Provenance: each value below was estimated by a machine-learned model emulating the named method, and none was calculated or measured. Some random noise has been added.

The ML-predicted HSE06 result for the pair dissociation energy (energy needed to split the neutral pair into isolated neutral defects) of Nb at an interstitial site with the Sc_Ce substitutional defect as its nearest neighbour in CeO2 is 1.8 eV.
Modelling a single O vacancy adjacent to Nb on the Al sublattice in θ-Al2O3 with ML-predicted HSE06, one finds that the pair dissociation energy (energy needed to split the neutral pair into isolated neutral defects) is 0.97 eV.
Property: binding energy (cost of moving the two defects far apart, all species neutral); system: the first-neighbour pair formed by one Li atom in place of a host Si atom and substitutional Al on the Si site in β-Si3N4; ML-predicted HSE06 value: 0.34 eV.
Note on a pair of adjacent defects in AlAs (F-43m) comprising substitutional Ge on the Al site and N substituting for As: association energy (energy released on pairing, with all species neutral) with ML-predicted HSE06 is about -0.26 eV.
